Properties predicted by machine learning for known or invented materials (not calculations).

- amorphous As61Si5Se21S13: ML-r2SCAN+D3 (remark: a learned potential made the glass) predicted gap without tail states 1.6 eV
- amorphous Si76Sr24 oxide: ML-DFT-r2SCAN (remark: a learned potential made the glass) predicted gap with tail states 4.3 eV
- amorphous Si79Al17Ti4 oxide: ML-DFT-r2SCAN (remark: a learned potential made the glass) predicted gap with tail states 3.6 eV
- amorphous Si78La19Mg3 oxide: ML-DFT-r2SCAN (remark: a learned potential made the glass) predicted gap with tail states 4.5 eV
- 48.6SiO2·18.9Ta2O5·16.2Al2O3·16.2TiO2 glass: ML-DFT-r2SCAN (remark: a learned potential made the glass) predicted gap with tail states 3.3 eV
- Ga0.64La0.31Ta0.05O1.07N0.32 glass: ML-DFT-r2SCAN (remark: a learned potential made the glass) predicted gap with tail states 2.9 eV
- Si0.74Sc0.19Y0.07O0.994N0.584 glass: ML-DFT-r2SCAN (remark: a learned potential made the glass) predicted gap with tail states 3.2 eV
- Si0.63Al0.37O1.275N0.36 glass: ML-DFT-r2SCAN (remark: a learned potential made the glass) predicted gap with tail states 3.8 eV
- amorphous Si37Ta37Al26 oxynitride with 26% N: ML-DFT-HSE06 (remark: a learned potential made the glass) predicted gap with tail states 3.6 eV
- 87.8SiO2·10.2TiO2·2Ta2O5 glass: ML-DFT-r2SCAN (remark: a learned potential made the glass) predicted gap with tail states 4.0 eV
- amorphous Ge48As9Si5Se31S7: ML-r2SCAN+D3 (remark: a learned potential made the glass) predicted gap without tail states 1.4 eV
- Si0.68Al0.23Sr0.09O1.539N0.171 glass: ML-DFT-r2SCAN (remark: a learned potential made the glass) predicted gap with tail states 4.0 eV
- Si0.72Ta0.24Y0.04O1.715N0.256 glass: ML-DFT-r2SCAN (remark: a learned potential made the glass) predicted gap with tail states 2.9 eV
- Ga9Ge37S54 glass: ML-DFT-HSE06 (remark: a learned potential made the glass) predicted gap without tail states 2.3 eV
- Ga6Ge29As5Te16Se44 glass: ML-r2SCAN+D3 (remark: a learned potential made the glass) predicted gap without tail states 1.4 eV
- Ge13Si87 glass: ML-DFT-HSE06 (remark: a learned potential made the glass) predicted gap without tail states 2.0 eV
- amorphous Si46La36Al18 oxide: ML-DFT-r2SCAN (remark: a learned potential made the glass) predicted gap with tail states 4.5 eV
- Ge7As31Se62 glass: ML-r2SCAN+D3 (remark: a learned potential made the glass) predicted gap without tail states 1.8 eV
- Ge43As18Se39 glass: ML-DFT-HSE06 (remark: a learned potential made the glass) predicted gap without tail states 1.7 eV
- amorphous La39As33Y28 oxide: ML-DFT-HSE06 (remark: a learned potential made the glass) predicted gap with tail states 5.0 eV
- Si0.82Y0.18O1.12N0.527 glass: ML-DFT-HSE06 (remark: a learned potential made the glass) predicted gap with tail states 4.6 eV
- amorphous As12Ga4Ge11Se47Sb26: ML-r2SCAN+D3 (remark: a learned potential made the glass) predicted gap without tail states 1.4 eV
- 78.4SiO2·18.6MgO·3.1Al2O3 glass: ML-DFT-r2SCAN (remark: a learned potential made the glass) predicted gap with tail states 4.6 eV
- Ga0.91Al0.09O1.245N0.17 glass: ML-DFT-HSE06 (remark: a learned potential made the glass) predicted gap with tail states 3.6 eV